crystal & functional & remark & ΔEf [eV per atom] \\
\hline
melt-quenched amorphous SiO2–La2O3–Al2O3 (64.9 mol% SiO2, 23.6 mol% La2O3, 11.5 mol% Al2O3) & ML-r²SCAN & a learned potential made the glass & -3.3 \\
melt-quenched amorphous Ge14S86 (at.%) & ML-r2SCAN+D3 & a learned potential made the glass & -0.1 \\
melt-quenched amorphous As26Sb15Se59 (at.%) & ML-r2SCAN+D3 & a learned potential made the glass & -0.1 \\
melt-quenched amorphous Al2O3–SiO2–La2O3 (44.4 mol% Al2O3, 41.3 mol% SiO2, 14.3 mol% La2O3) & ML-r²SCAN & a learned potential made the glass & -3.2 \\
melt-quenched amorphous Si0.76La0.14Al0.1O0.94N0.63 & ML-r²SCAN & a learned potential made the glass & -2.2 \\
melt-quenched amorphous SiO2–MgO–Y2O3 (65.3 mol% SiO2, 32.7 mol% MgO, 2 mol% Y2O3) & ML-r²SCAN & a learned potential made the glass & -3.0 \\
melt-quenched amorphous Ge20Si10Te15Se55 (at.%) & ML-r2SCAN+D3 & a learned potential made the glass & -0.2 \\
melt-quenched amorphous SiO2–Al2O3–Nb2O5 (65.8 mol% SiO2, 28.2 mol% Al2O3, 6 mol% Nb2O5) & ML-r²SCAN & a learned potential made the glass & -3.0 \\
melt-quenched amorphous Si0.61Al0.39O1.47N0.22 & ML-r²SCAN & a learned potential made the glass & -2.7 \\
melt-quenched amorphous SiO2–Al2O3–TiO2 (90.6 mol% SiO2, 4.2 mol% Al2O3, 5.2 mol% TiO2) & ML-r²SCAN & a learned potential made the glass & -2.9 \\
amorphous Al79Si11Sr10 oxide & ML-r²SCAN & a learned potential made the glass & -3.1 \\
melt-quenched amorphous Si0.57Al0.24Sc0.19O1.58N0.14 & ML-r²SCAN & a learned potential made the glass & -2.9 \\
melt-quenched amorphous SiO2–La2O3–SrO (71.4 mol% SiO2, 19 mol% La2O3, 9.5 mol% SrO) & ML-r²SCAN & a learned potential made the glass & -3.2 \\
melt-quenched amorphous Si14As7Sb44Se35 (at.%) & ML-r2SCAN+D3 & a learned potential made the glass & -0.1 \\
melt-quenched amorphous Si0.94Sr0.06O1.53N0.27 & ML-r²SCAN & a learned potential made the glass & -2.6 \\
melt-quenched amorphous As23Sb28Se49 (at.%) & ML-r2SCAN+D3 & a learned potential made the glass & -0.1 \\
melt-quenched amorphous Ga5Si12Te76Se7 (at.%) & ML-r2SCAN+D3 & a learned potential made the glass & 0.0 \\
melt-quenched amorphous Ge0.55Sc0.45O1.34N0.29 & ML-r²SCAN & a learned potential made the glass & -2.4 \\
amorphous Ge11S79O10 & ML-r2SCAN+D3 & a learned potential made the glass & -0.2 \\
melt-quenched amorphous SiO2–SrO–TiO2 (58 mol% SiO2, 32 mol% SrO, 10 mol% TiO2) & ML-r²SCAN & a learned potential made the glass & -3.1 \\
melt-quenched amorphous Ge15Si62As23 (at.%) & ML-r2SCAN+D3 & a learned potential made the glass & -0.3 \\
melt-quenched amorphous Ga18Sb12Te34Se36 (at.%) & ML-r2SCAN+D3 & a learned potential made the glass & -0.2 \\
melt-quenched amorphous Ta0.6Si0.4O1.91N0.26 & ML-r²SCAN & a learned potential made the glass & -2.7 \\
melt-quenched amorphous Si0.74Al0.1Ta0.08Sc0.08O1.62N0.22 & ML-r²SCAN & a learned potential made the glass & -2.7 \\